Datasheet — MgP2H6O7
ML-estimated volume per atom ........ 10.0 Å³